The following values are all machine-learning estimates of the named functional's results, rather than calculations or measurements. Some random noise has been added.

The ML-r2SCAN data give the relaxed film-substrate work of separation for an interface holding 1 ML of F between Ag(001) and rutile-type MgF2(100) (remark: not checked against measurements) as about 0.9 J/m².
At the ML-r2SCAN level, the bulk-to-interface transfer energy (dopant energy at the best interface site minus that in the semiconductor) for interstitial Cl where Ta meets SiGe(110) (remark: an idealized interface) is about -1.4 eV.
The value we adopt for the ML-HSE06 binding energy (energy released when two neutral defects form a neutral pair) of a defect pair in hafnon, HfSiO4 with a single Au interstitial next to one Cd atom in place of a host Si atom is about 4.17 eV.
Estimated interface segregation energy (lowest-energy interface site minus semiconductor bulk site) for Mg on the Si sublattice at an interface site in the Zn/Si(110) stack (remark: an idealized interface) (ML-r2SCAN): -2.96 eV.
Q: What is the ML-HSE06 defect-defect binding energy for Bi at a site normally held by In and Si occupying one P site in adjacent positions in the zinc-blende InP lattice (remark: all defects neutral)? A: 1.6 eV.
ML-HSE06 puts the neutral complex binding energy for the nearest-neighbour configuration of substitutional F on the O site and the S_i defect in La2O3 at 3.5 eV.
The interstitial-to-cluster binding energy obtained with ML-HSE06 for the C3V complex in silicon after capturing an interstitial B atom (remark: all defects neutral) is 4.3 eV.
Within the ML-r2SCAN+rVV10 approximation, the relaxed work of adhesion for Rh(001) bonded to ScPO4(100) (zircon structure) with S at 14.0 atoms per nm² in between (remark: this method failed a lab check: a work of adhesion's change between two substrates) takes the value 0.3 J/m2.
For reference, the ML-HSE06 neutral-pair binding energy (positive when the pair is more stable than its separate neutral parts) for the 1NN complex of one Br atom in place of a host Si atom with Pt at an interstitial site in silicon is 2.0 eV.
